Task: estimate the ML-HSE result for a N-on-O substitution in Ni2B2O5 (#2) (remark: further charges may be stable).
Answer: acceptor ionization energy (0/-1) 2.1 eV

Task: estimate the ML-r²SCAN result for Sc2CrH2(0001) surface (#164).
Answer: work function 3.4 eV

Task: estimate the ML-r2SCAN+rVV10 result for the (0 1 0) facet of MgB4O7 (magnesium tetraborate) (#31).
Answer: ionisation energy 7.1 eV

Q: What does ML-HSE06+SOC give for an AlAsSb (Sb fraction 0.5625)/InAlAs (In fraction 0.4375) heterostructure, pseudomorphic on GaSb(001) (remark: this method failed a lab check)?
A: The electron barrier from AlAs0.4375Sb0.5625 into In0.4375Al0.5625As is -0.4 eV.